Values estimated by a neural network for real and hypothetical materials:

Task: estimate the ML-r2SCAN result for Pd7GeSb2 (space group I4/mmm, #139).
Answer: estimated band-gap energy 0.0 eV

Task: estimate the ML-r2SCAN+U result for SmNiRuO6 (space group P312).
Answer: formation energy per atom -1.8 eV per atom

Q: What does ML-r2SCAN+U, with HSE06's ε∞ give for V8Fe7PbO24 (space group R3m, #160)?
A: The ε(0) is 26.

Task: estimate the ML-r2SCAN+rVV10 with HSE06 band edges result for P_{Si} in BeSiSb2 (space group I-42d, #122) (in the growth regime where the defect forms most readily) (remark: further charges may be stable).
Answer: defect formation energy with E_F halfway between the VBM and CBM 1.3 eV

Q: What does ML-r2SCAN give for SrLaMgPO6 (space group Pc)?
A: The ε(0) is 18.

Q: What does ML-r2SCAN+rVV10 give for amorphous Ge32S61Te7 (remark: a learned potential made the glass)?
A: The Young's modulus E is 16 GPa.

Q: What does ML-r2SCAN give for a dilute Mo solute in bct indium metal?
A: The dissolution energy from the elemental solute is 2.1 eV.

Q: What does ML-r2SCAN+rVV10 with HSE06 band edges give for Ir(001) bonded to thortveitite-type Sc2Si2O7(110)?
A: The electron barrier height is 2.5 eV.

Q: What does ML-r2SCAN+rVV10 give for a-Al25As21Se36S18 (at.%) (remark: a learned potential made the glass)?
A: The energy of formation from the elements is -0.6 eV per atom.

Q: What does ML-r2SCAN+rVV10 give for ZrRuH3 (space group Cmcm)?
A: The estimated band-gap energy is 0.0 eV.

Q: What does ML-r2SCAN+D4, without spin-orbit coupling, over all directions give for Sb4SeS5 (space group Pbam, #55)?
A: The m_e* is 0.4 mₑ.

Task: estimate the ML-r2SCAN+rVV10, without spin-orbit coupling, over all directions result for MgCdS2 (space group Pna21, #33).
Answer: m_e* 0.25 mₑ

Q: What does ML-r2SCAN+rVV10 give for I4/mcm SrS2(112) on Fm-3m Na2Te(111) (remark: this method failed a lab check)?
A: The W_sep is 0.5 J m-2.

Q: What does ML-r2SCAN give for Zr2Ni2GaBi (space group I-42d, #122)?
A: The bulk modulus B_0 is 126 GPa.

Q: What does ML-r2SCAN+D3 give for a-Ga18Sb13S69 (at.%) (remark: a learned potential made the glass)?
A: The form. energy is -0.3 eV per atom.

Q: What does ML-r2SCAN give for Ag2BiAs2AuS5 (space group Pc)?
A: The hole effective mass is 1.2 mₑ.